Estimates for ideal, clean interfaces

## tetragonal Zr5Te4(110)/cubic ScAs(100) interface
estimated r2SCAN+rVV10 results
work of separation: 1.03 J/m²

## cubic MgAu(110)/orthorhombic Ba2ZnAs2(010) interface
estimated r2SCAN+rVV10 results
remark: this method failed a lab check: work of separation
work of separation: 0.85 J/m²

## tetragonal V3B2(100)/rutile RuO2(100) interface
estimated r2SCAN+rVV10 results
work of separation: 5.48 J/m²

## β-Mn-type Mo3Al2C(110)/C15 NdPt2(110) interface
estimated r2SCAN+rVV10 results
work of separation: 3.46 J/m²

## rhombohedral LiRhO2(0001)/tetragonal Si3Ge(112) [diamond structure (110)] interface
estimated r2SCAN+rVV10 results
work of separation: 0.56 J/m²

## cubic FeRh(110)/cubic YSb(100) interface
estimated r2SCAN+rVV10 results
work of separation: 2.18 J/m²

## I-4 Ni3P(110) on Cmce KO(010)
estimated r2SCAN+rVV10 results
remark: this method failed a lab check: work of separation
work of separation: 0.57 J/m²

## rhombohedral LaAlO3(10-14)/tetragonal Ba4As2O(001) interface
estimated r2SCAN+rVV10 results
work of separation: 0.93 J/m²